Q: What does ML-r2SCAN and r2SCAN+rVV10 give for triclinic K4SrCaS4 (space group P-1, No. 2)?
A: The reflectance below the gap is 0.080.

Q: What does ML-r2SCAN and r2SCAN+rVV10 give for orthorhombic CaZn4S4Se (space group Imm2, No. 44)?
A: The reflectance below the gap is 0.150.

Task: estimate the ML-HSE06 result for tetragonal Sr2CaSi2O7 (space group P-421m, No. 113).
Answer: reflectance below the gap 0.0571

Task: estimate the ML-r2SCAN and r2SCAN+rVV10 result for orthorhombic Sr2GeO2S2 (space group Pmna, No. 53).
Answer: reflectance below the gap 0.108

Task: estimate the ML-HSE06 result for tetragonal RbNaBr3 (space group I4/mmm, No. 139).
Answer: reflectance below the gap 0.083

Task: estimate the ML-r2SCAN and r2SCAN+rVV10 result for orthorhombic CdZn4Te4S (space group Imm2, No. 44).
Answer: reflectance below the gap 0.213

Task: estimate the ML-HSE06 result for monoclinic Zn3Se2S (space group Cc, No. 9).
Answer: reflectance below the gap 0.170

Task: estimate the ML-r2SCAN and HSE06 result for monoclinic PtAs2O7 (space group P21/c, No. 14).
Answer: reflectance below the gap 0.104

Task: estimate the ML-HSE06 result for orthorhombic CaY2Se4 (space group Imma, No. 74).
Answer: reflectance below the gap 0.168

Q: What does ML-r²SCAN give for Ca3AlAs3 (space group Pnma)?
A: The reflectance below the gap is 0.239.

Q: What does ML-HSE06 give for ErAg3S3 (space group R-3)?
A: The reflectance below the gap is 0.193.

Task: estimate the ML-HSE06 result for SrAl2SiS6 (space group C2/c).
Answer: reflectance below the gap 0.116

Q: What does ML-r²SCAN give for Rb4TlGeB5O12 (space group P21)?
A: The reflectance below the gap is 0.0583.

Task: estimate the ML-r2SCAN and r2SCAN+rVV10 result for NiSi3P4 (space group Cm).
Answer: reflectance below the gap 0.354

Q: What does ML-HSE06 give for monoclinic AlInAg2Se4 (space group Cm, No. 8)?
A: The reflectance below the gap is 0.191.

Task: estimate the ML-r²SCAN result for tetragonal YTb2O4I (space group P4/mmm, No. 123).
Answer: reflectance below the gap 0.123

Task: estimate the ML-r²SCAN result for CaCd2ZnSe4 (space group I-4).
Answer: reflectance below the gap 0.164

Task: estimate the ML-HSE06 result for monoclinic Tb5O4(SO3)2I3 (space group C2/m, No. 12).
Answer: reflectance below the gap 0.111

Task: estimate the ML-r2SCAN and r2SCAN+rVV10 result for orthorhombic K2OP2 (space group Cmcm, No. 63).
Answer: reflectance below the gap 0.108

Q: What does ML-HSE06 give for monoclinic PbS3O9 (space group P21, No. 4)?
A: The reflectance below the gap is 0.0606.

Q: What does ML-r²SCAN give for monoclinic CdTi2O5 (space group C2/c, No. 15)?
A: The reflectance below the gap is 0.161.

Task: estimate the ML-HSE06 result for monoclinic Pb2MnAs2O8(OH) (space group P21/m, No. 11).
Answer: reflectance below the gap 0.107

Q: What does ML-r2SCAN+rVV10 and HSE06 give for trigonal CsCaSe4Br7 (space group P3121, No. 152)?
A: The reflectance below the gap is 0.130.

Q: What does ML-r2SCAN and PBEsol+U give for tetragonal Y2IrO5 (space group I4/m, No. 87)?
A: The reflectance below the gap is 0.237.